Calculated results with some random noise added

We ran approximate r2SCAN on the +1 state of mobile interstitial Ru in AlN (wurtzite, unpaired electrons: 1) (remark: r2SCAN's barrier changed by +0.38 eV from the smaller supercell to the larger, so it may not be converged in the cell's size; The lowest form's or the saddle's largest moves, in the smaller cell and then in HSE06, add up to over 0.8 Å, so HSE06's value is less sure) and found that its diffusion barrier (within the (0 0 1) plane) is 1.54 eV.
We ran approximate r2SCAN on Fe migration by the interstitial mechanism in BN (P63/mmc) (hexagonal, charge 0, unpaired electrons: 2) and found that its activation energy for migration (within the (0 0 1) plane) is 0.74 eV.
When gold migration by the interstitial mechanism in HfZrO4 (Pc) (ordered ferroelectric, charge +3) is calculated with approximate r2SCAN (remark: r2SCAN's barrier changed by +0.33 eV from the smaller supercell to the larger, so it may not be converged in the cell's size), the long-range migration barrier (along [1 0 0]) is 1.94 eV.
When migration of interstitial boron in HfO2 (P21/c) (monoclinic, charge +3) is calculated with approximate r2SCAN, the kinetic barrier to long-range diffusion (along [0 0 1]) is 0.4 eV.
When the Ti interstitial, q = +3 in GaN (P63mc) (wurtzite, unpaired electrons: 1) is calculated with approximate r2SCAN, the migration barrier (within the (0 0 1) plane) is 1.72 eV.
When vacancy-mediated Ga diffusion in InP (F-43m) (zinc-blende, on In's site, paired with a vacancy of In, charge -3) is calculated with approximate r2SCAN, the migration energy (in all three dimensions) is 2.5 eV.
We ran approximate r2SCAN on diffusing Mn interstitials [+2] in Sc2O3 (bixbyite, unpaired electrons: 5) and found that its long-range migration barrier (in all three dimensions) is 1.72 eV.
We ran approximate r2SCAN on F_int in rock-salt ZrN and found that its migration enthalpy (in all three dimensions) is 2.08 eV.
We ran approximate r2SCAN on Cl migration by the interstitial mechanism in SiC (F-43m) (3C, charge +1) and found that its hopping barrier for long-range diffusion (in all three dimensions) is 1.88 eV.
We ran approximate HSE06 on the +2 state of Zn(i) in BAs (F-43m) (zinc-blende) and found that its migration enthalpy (in all three dimensions) is 1.9 eV.
We ran approximate HSE06 on Ga in interstitial configuration, q = +1 in Cu2O (cuprite) and found that its migration energy (in all three dimensions) is 0.66 eV.
We ran approximate HSE06 on F on interstitial sites [-1] in rutile TiO2 (remark: In r2SCAN a form with the displaced host atom further from the guest, or the host further rearranged, lies up to 0.2 eV below the lowest compact form) and found that its migration energy (along [0 0 1]) is 0.62 eV.
When Zn on the Au site paired with a Au vacancy in Au (Fm-3m) (fcc) is calculated with approximate r2SCAN, the migration barrier (in all three dimensions) is 0.44 eV.
When the In interstitial [+1] in Al2O3 (corundum) is calculated with approximate r2SCAN, the long-range migration barrier (along [0 0 1]) is 1.56 eV.
When S_O bound to a nearest-neighbour O vacancy in the +2 charge state in β-Ga2O3 is calculated with approximate HSE06, the hopping barrier for long-range diffusion (along [0 1 0]) is 2.05 eV.
When O migration by the interstitial mechanism in Ag (Fm-3m) (fcc) is calculated with approximate r2SCAN, the migration barrier (in all three dimensions) is 0.31 eV.
When Ta_i [0] in GaP (zinc-blende, unpaired electrons: 1) is calculated with approximate HSE06 (remark: The search reached its limit of time before it had tried every likely hop, so a lower path is likelier than usual; If the spin changes on the way, to 3 unpaired electrons, the barrier in r2SCAN could be as low as 1.66 eV; If the spin changes on the way, to 3 unpaired electrons, the barrier in HSE06 could be as low as 1.70 eV), the migration barrier (in all three dimensions) is 1.82 eV.
When mobile interstitial Cu [+1] in ZrO2 (tetragonal) is calculated with approximate r2SCAN (remark: r2SCAN's barrier changed by -1.79 eV from the smaller supercell to the larger, so it may not be converged in the cell's size; With this defect the whole of the smaller supercell can distort from the tetragonal structure, and fall in r2SCAN by 0.7 eV; The lowest form's or the saddle's largest moves, in the smaller cell and then in HSE06, add up to over 0.8 Å, so HSE06's value is less sure), the migration enthalpy (in all three dimensions) is 1.53 eV.
We ran approximate r2SCAN on Ru atom at an interstitial site carrying total charge 0 in silicon (unpaired electrons: 2) (remark: By the program's test, r2SCAN's top is a crossing of two electronic states, and not a smooth saddle) and found that its hopping barrier for long-range diffusion (in all three dimensions) is 1.22 eV.
When Hf on Al moving with a neighbouring V_Al in the -2 charge state in AlAs (F-43m) (zinc-blende) is calculated with approximate r2SCAN, the diffusion barrier (in all three dimensions) is 1.35 eV.
When the interstitial Be atom [+2] in zinc-blende ZnS is calculated with approximate r2SCAN, the diffusion barrier (in all three dimensions) is 1.28 eV.
We ran approximate HSE06 on Ti interstitial with charge +2 in MgO (Fm-3m) (rock-salt, unpaired electrons: 2) (remark: In r2SCAN a form with the displaced host atom further from the guest, or the host further rearranged, lies up to 0.2 eV below the lowest compact form) and found that its energy barrier for diffusion (excluding formation) (in all three dimensions) is 0.28 eV.
We ran approximate r2SCAN on Si migration by the interstitial mechanism in C (Fd-3m) (diamond-cubic, charge 0, unpaired electrons: 2) (remark: If the spin changes on the way, to 0 unpaired electrons, the barrier in r2SCAN could be as low as 4.75 eV; If the spin changes on the way, to 0 unpaired electrons, the barrier in HSE06 could be as low as 4.83 eV, or lower if opposite spins part) and found that its energy barrier for diffusion (excluding formation) (in all three dimensions) is 5.9 eV.
When the +1 state of interstitial Ag in GaAs (F-43m) (zinc-blende) is calculated with approximate r2SCAN, the hopping barrier for long-range diffusion (in all three dimensions) is 0.27 eV.
When Ge substituting La and migrating via a La vacancy in charge state -2 in La2O3 (hexagonal) is calculated with approximate r2SCAN (remark: The lowest form's or the saddle's largest moves, in the smaller cell and then in HSE06, add up to over 0.8 Å, so HSE06's value is less sure), the kinetic barrier to long-range diffusion (within the (0 0 1) plane) is 2.22 eV.
When the interstitial W atom in the 0 charge state in ZnTe (F-43m) (zinc-blende, unpaired electrons: 4) is calculated with approximate r2SCAN (remark: The search reached its limit of time before it had tried every likely hop, so a lower path is likelier than usual), the energy barrier for diffusion (excluding formation) (in all three dimensions) is 0.8 eV.
When Ta_i [+5] in YOF (rhombohedral) is calculated with approximate r2SCAN (remark: In r2SCAN a form with the displaced host atom further from the guest, or the host further rearranged, lies up to 0.3 eV below the lowest compact form; In r2SCAN the search met a form with two or more host atoms on other elements' sites, 3.6 eV under the path's top; The r2SCAN search in 96 sites also met a path whose top is at only about 2.0 eV), the long-range migration barrier (within the (0 0 1) plane) is 3.03 eV.
We ran approximate HSE06 on Ge_i(+2) in Si3N4 (P63/m) (β-phase) and found that its long-range migration barrier (along [0 0 1]) is 0.03 eV.
We ran approximate r2SCAN on Si_int in charge state +4 in ZnO (P63mc) (wurtzite) and found that its migration barrier (within the (0 0 1) plane) is 2.36 eV.
When the interstitial In atom in the +1 charge state in SiGe (ordered zinc-blende) is calculated with approximate r2SCAN (remark: In r2SCAN the search met a form with two or more host atoms on other elements' sites, 1.3 eV under the path's top), the migration barrier (in all three dimensions) is 1.62 eV.
When C(i)(+4) in Y3Al5O12 (Ia-3d) (garnet) is calculated with approximate r2SCAN, the migration barrier (in all three dimensions) is 2.23 eV.
We ran approximate HSE06 on interstitially diffusing P [+1] in In0.5Ga0.5As, with In and Ga in alternate (001) planes (the real alloy is mostly random) and found that its migration barrier (within the (0 0 1) plane) is 1 eV.